Estimates, from a fitted model

Columns: ML-estimated band gap [electron volts]; ML-estimated thermal conductivity [W/(m K)]; ML-estimated indentation hardness [HV]; ML-estimated Debye temperature θ_D [K]
Zn0.96Hg0.04Te is 2.0 4.97 120 220
CuC0.952S0.97N0.952Br0.03 is 3.8 2.49 280 260
Cs2CdCl3.95Br0.05 is 4.9 0.67 55 140
As1.99Sb0.01Te3 is 0.67 1.11 150 180
Cu1.92K0.08CoSnS4 (Pmn21, no. 31) is 1.4 2.48 300 290
As2O6Sr is 5.1 7.3 548 490
Ga2GeK2S6 is 3.2 1.26 220 240
BrHoNd3O8P is 5.0 1.57 591 370
CuAl0.19Ga0.81Te2 is 1.4 4.09 270 230
TlBi3As2S8 is 1.2 0.57 90 190
Ba0.8Mn0.2SeO4 is 3.6 1.62 230 280
Sr0.92Ba0.08Sb is 0.53 1.13 200 210
Cl8Cs2Hg2Pd is 2.5 0.449 79 130
Al3KSe5 is 3.4 1.36 210 200
Cu0.8Zn0.2O (Fm-3m, no. 225) is 1.7 4.60 500 360
As5S10Sr3 is 2.3 1.14 100 230